# Predictions of a model fitted to DFT for possibly hypothetical materials

amorphous Ta62Zn38 oxide; ML-r2SCAN+rVV10 (remark: a learned potential made the glass); Young's modulus 93 GPa